CaSrDy4O8 (Pmc21) was studied in ML-PBE0, where its ion-clamped dielectric constant equals 3.68.
Sc3V4ZnP4O20 (Cmcm) was studied in ML-r2SCAN meta-GGA, where its ion-clamped dielectric constant equals 3.99.
CrSbF<sub>4</sub> (Pmn2<sub>1</sub>) was studied in ML-HSE06 hybrid DFT, where its ion-clamped dielectric constant equals 3.59.
Within ML-HSE06 hybrid DFT, Ag<sub>2</sub>Ga<sub>2</sub>SeS<sub>3</sub> (C2) is found to have an ion-clamped dielectric constant of 6.07.
CsSeO<sub>3</sub>F (P2<sub>1</sub>/c) was studied in ML-HSE06 hybrid DFT, where its ion-clamped dielectric constant equals 2.26.
SrCaHfSnO<sub>6</sub> (F-43m) was studied in ML-r2SCAN meta-GGA, where its clamped-ion permittivity ε<sub>∞</sub> computed with the r2SCAN functional equals 3.89.
Ba<sub>4</sub>ZrGeO<sub>8</sub> (Fddd) was studied in ML-r²SCANh, where its ion-clamped dielectric constant equals 3.87.
Within ML-r²SCAN+U and HSE06, YCu<sub>2</sub>RhF<sub>10</sub> (C2/c) is found to have an ion-clamped dielectric constant of 2.53.
NdI2Cl (Pm, No. 6) was studied in ML-r2SCAN meta-GGA, where its clamped-ion permittivity ε<sub>∞</sub> computed with the r2SCAN functional equals 4.38.
Li<sub>2</sub>ScInO<sub>4</sub> (I-4) was studied in ML-r2SCAN meta-GGA, where its ion-clamped dielectric constant equals 3.38.
Within ML-r2SCAN meta-GGA, C<sub>2</sub>H<sub>6</sub>N<sub>4</sub>S (C2/c) is found to have an ion-clamped dielectric constant of 2.95.
Within ML-r²SCAN+U and HSE06, Y<sub>2</sub>Cu<sub>3</sub>SiNi<sub>17</sub>O<sub>25</sub> (P2<sub>1</sub>/c) is found to have an ion-clamped dielectric constant of 4.83.
Ti<sub>2</sub>Co<sub>2</sub>SnTe (I-42d) was studied in ML-r2SCAN meta-GGA, where its ion-clamped dielectric constant equals 19.7.
Within ML-r2SCAN meta-GGA, NiNbO<sub>3</sub> (C2/m) is found to have an ion-clamped dielectric constant of 7.38.
Within ML-r2SCAN meta-GGA, YRhO3 (Amm2) is found to have a clamped-ion permittivity ε<sub>∞</sub> computed with the r2SCAN functional of 7.21.
Within ML-HSE06 hybrid DFT, Sr<sub>2</sub>VO<sub>2</sub>Cl<sub>5</sub> (P6<sub>3</sub>) is found to have an ion-clamped dielectric constant of 3.17.
Within ML-HSE06 hybrid DFT, VZrO3 (P-31m) is found to have an ion-clamped dielectric constant of 5.00.
Within ML-r²SCAN and r²SCAN+rVV10, Na<sub>3</sub>InI<sub>6</sub> (P-31c) is found to have an ion-clamped dielectric constant of 3.76.
Within ML-HSE06 hybrid DFT, CsYMo2O8 (P2/c) is found to have an ion-clamped dielectric constant of 3.24.
C<sub>15</sub>H<sub>20</sub>O<sub>2</sub> (Cc) was studied in ML-r2SCAN meta-GGA, where its clamped-ion permittivity ε<sub>∞</sub> computed with the r2SCAN functional equals 2.62.
Within ML-r²SCAN and r²SCAN+rVV10, Cd<sub>2</sub>YGaS<sub>5</sub> (P-1) is found to have an ion-clamped dielectric constant of 5.62.
Within ML-r2SCAN meta-GGA, La3InS6 (Pnnm) is found to have an ion-clamped dielectric constant of 7.26.
SrNbGa<sub>3</sub>O<sub>8</sub> (Cmce) was studied in ML-HSE06 hybrid DFT, where its ion-clamped dielectric constant equals 3.39.
Within ML-r2SCAN meta-GGA, Ce<sub>2</sub>O(PO<sub>4</sub>)<sub>2</sub> (Cmce) is found to have an ion-clamped dielectric constant of 3.74.
SrPt2S4 (P21/m) was studied in ML-HSE06 hybrid DFT, where its ion-clamped dielectric constant equals 7.50.
Within ML-r²SCAN and HSE06, KLa<sub>3</sub>Y<sub>2</sub>Cu<sub>2</sub>S<sub>9</sub> (Cmcm) is found to have an ion-clamped dielectric constant of 5.75.
Within ML-r2SCAN meta-GGA, K<sub>2</sub>Ca<sub>2</sub>GeS<sub>4</sub> (Fddd) is found to have a clamped-ion permittivity ε<sub>∞</sub> computed with the r2SCAN functional of 4.51.
Within ML-r2SCAN meta-GGA, KLi<sub>2</sub>Tc<sub>3</sub>O<sub>12</sub> (Pna2<sub>1</sub>) is found to have a clamped-ion permittivity ε<sub>∞</sub> computed with the r2SCAN functional of 2.82.
YAlCTe (Pna21) was studied in ML-r2SCAN meta-GGA, where its ion-clamped dielectric constant equals 9.3.
Within ML-r2SCAN meta-GGA, ScIn<sub>8</sub>As<sub>3</sub>O<sub>17</sub> (R-3m) is found to have an ion-clamped dielectric constant of 4.68.
Within ML-r2SCAN meta-GGA, Fe<sub>24</sub>V<sub>2</sub>O<sub>41</sub> (P222) is found to have an ion-clamped dielectric constant of 6.25.
hexagonal Al<sub>4</sub>SiC<sub>4</sub> was studied in ML-r2SCAN meta-GGA, where its ion-clamped dielectric constant equals 7.03.